compound; symmetry; functional; 12 component of the elastic stiffness tensor in Voigt notation [GPa]
Zn2TeS; I-42d, no. 122; ML-r²SCAN+rVV10 and r²SCAN; 49
Sc3In3HgGe2S14; C2/c, no. 15; ML-r²SCAN; 28
Ru3CoGa4; Pmmm, no. 47; ML-r²SCAN; 151
CrCo2Pt; P4/mmm, no. 123; ML-r²SCAN; 111
Ba2FeSb3AsIr5Rh4; Amm2, no. 38; ML-r²SCAN; 103
Li3WN3; Cc; ML-r²SCAN; 51
Zr4Ga2CaO; R3m; ML-r²SCAN; 66
K2MgCl4; I4/mmm; ML-r²SCAN; 14
ScOF; F-43m, no. 216; ML-r²SCAN; 124
MgTiTaN3; C2/m, no. 12; ML-r²SCAN; 135
Sr3NiMnO6; R-3c, no. 167; ML-r²SCAN+U; 78
Ta3Nb4BRu3N3; P4/nmm, no. 129; ML-r²SCAN; 204